About these data: all values are estimated by a machine-learned model of the named method and are neither calculated nor measured. Some random noise has been added.

The ML-estimated r²SCAN prediction for the dopant segregation energy of Pt (fcc) on Ge (111) with substitutional Sn at the interface (remark: an idealized interface) is -0.4 eV.
For a single Fe interstitial at the IrSi/Si (110) interface (remark: an idealized interface), we find the ML-estimated r²SCAN segregation energy (energy change on moving the dopant from inside the semiconductor to its most stable interface site) to be -2.1 eV.
For an interstitial N atom at the buried interface of ScGe-covered Ge (111) (remark: an idealized interface), ML-estimated r²SCAN gives the segregation energy (dopant energy at the best interface site minus that inside the semiconductor) as -2.7 eV.
As for the Ti interstitial at the interface that Si (100) forms with Pd (remark: an idealized interface), the interface segregation energy (lowest-energy interface site minus semiconductor bulk site) with ML-estimated r²SCAN comes out at about -1.69 eV.
The entry for one Na atom in an interstitial position at the interface that SiGe (110) forms with Er2Pt (remark: an idealized interface) records the ML-estimated r²SCAN segregation energy (final minus initial energy as the dopant leaves the semiconductor interior for the best interface site) as -0.71 eV.
Using ML-estimated r²SCAN, we find that the interface segregation energy (referenced to the dopant inside the semiconductor, negative if the best interface site attracts it) for one Al atom in an interstitial position where Ni3Si meets SiGe (100) (remark: an idealized interface) is -3.1 eV.
This section concerns an interstitial Cl atom at the interface of Si (100) with an overlayer of TiRu (remark: an idealized interface), whose segregation energy (minimum dopant energy over interface sites minus its energy within the semiconductor) in ML-estimated r²SCAN is -3.0 eV.
Property: segregation energy (final minus initial energy as the dopant leaves the semiconductor interior for the best interface site); system: Zn occupying one Si site at the interface between a-Si0.7Ge0.3O2 and Si (100) (remark: an idealized interface; a learned potential made the glass); ML-estimated r²SCAN value: 0.1 eV.
If you need the interface segregation energy for one As atom in place of a host Si atom located at the Si (111)/NbPt2 boundary (remark: an idealized interface), ML-estimated r²SCAN gives -1.3 eV.
For the interface segregation energy (referenced to the dopant inside the semiconductor, negative if the best interface site attracts it) for the Al_Si substitutional defect placed at the ScGe (CrB type)-on-Si (110) interface (remark: an idealized interface), the ML-estimated r²SCAN value is about -1.3 eV.
The ML-estimated r²SCAN result for the dopant segregation energy (positive if the dopant prefers the semiconductor interior to every interface site) of a single Ti interstitial at an interface site in the NiSi2/Si (110) stack (remark: an idealized interface) is about -2.32 eV.
With the ML-estimated r²SCAN functional, the energy of segregation (dopant at the optimal interface site minus dopant in the semiconductor) for Zn at a site normally held by Ge located at the Ge (110)/LaGe boundary (remark: an idealized interface) works out to -0.77 eV.
The ML-estimated r²SCAN prediction for the segregation energy (final minus initial energy as the dopant leaves the semiconductor interior for the best interface site) of the Hf interstitial in the interfacial region of Ti/Si (110) (remark: an idealized interface) is -2.8 eV.
Within ML-estimated r²SCAN, the segregation energy (energy change on moving the dopant from inside the semiconductor to its most stable interface site) for an extra O atom between lattice sites at an interface site in the Ru/Si (110) stack (remark: an idealized interface) comes to -0.3 eV.
